Estimated by a model fitted to DFT

When the Ti-terminated Ti$_{5}$Si$_{3}$(10−11) (Mn5Si3 type)/Ru(0001) interface is calculated with ML-predicted r2SCAN+rVV10 (remark: this method has passed no lab check, and failed one on pairs that react), the work of separation (WoS) is 4.86 J/m2. We ran ML-predicted r2SCAN+rVV10 on the Bi$_{2}$Te$_{3}$(0001) (R-3m)/CaGa$_{4}$O$_{7}$(20-1) (C2/c) interface and found that its work of interfacial separation is 0.32 J/m2. When the TaN(11-20) (P-6m2)/Si(111) (Fd-3m) interface is calculated with ML-predicted r2SCAN+rVV10 (remark: this method failed a lab check: work of separation), the work of interfacial separation is 2.99 J/m2. When the HfN(110) (rock salt type)/Ti(0001) interface is calculated with ML-predicted r2SCAN+rVV10 (remark: this method has passed no lab check, and failed one on pairs that react), the work of separation (WoS) is 4.56 J/m2. We ran ML-predicted r2SCAN+rVV10 on P6/mmm YGa2(0001) on Pmmn Cu3Al(021) and found that its work of interfacial separation is 2.66 J/m2. When the Pt(100) (Fm-3m)/NbIr(100) (P4/mmm) interface is calculated with ML-predicted r2SCAN+rVV10, the work of interfacial separation is 5.49 J/m2. When the MgPd(111) (Pm-3m)/NbIr(101) (P4/mmm) interface is calculated with ML-predicted r2SCAN+rVV10, the work of interfacial separation is 3.26 J/m2. We ran ML-predicted r2SCAN+rVV10 on the HfGeO$_{4}$(112) (I4$_{1}$/a)/HfSiO$_{4}$(100) (I4$_{1}$/amd) interface and found that its work of interfacial separation is 2.2 J/m2.